Machine-learning estimates for real and hypothetical materials (not simulated directly)

Within ML-r2SCAN+rVV10 shifted to the HSE06 gap, Cs2KIrCl6 (Fm-3m) is found to have an ideal PCE at 0.5 μm absorber thickness (direct transitions only) of 0.0 %. Within ML-DFT-r2SCAN, RhCo3W (P21/m) is found to have a density of states at the Fermi level with spin-orbit coupling of 0.71 per eV per atom. AlSc6Zr4LaP2S11 (C2/m) was studied in ML-DFT-r2SCAN, where its atomisation energy per atom equals 5.67 eV atom⁻¹. TiIr2Zn (Fm-3m) was studied in ML-DFT-r2SCAN, where its lightness (L*) equals 78.0. Within ML-DFT-r2SCAN, Sc4Sn2InO (P1) is found to have a spectral width of the indefinite-permittivity range of 0.000 eV. Within ML-r2SCAN+rVV10, AgCu2BaPSe10S2 (C2) is found to have a predicted derivative of the band gap with respect to ln V of 2.31 eV. Within ML-r2SCAN+U+rVV10, Mo3Bi2FeHf3O12 (R-3m) is found to have a lattice vibrational free energy at 1000 K of -259 meV/atom. Within ML-r2SCAN with HSE06's shift, non-crystalline ZrO2–TiO2–Y2O3 (56.2 mol% ZrO2, 35.7 mol% TiO2, 8.1 mol% Y2O3) (remark: a learned potential made the glass; this method failed a lab check) is found to have a n(633 nm) of 2.226.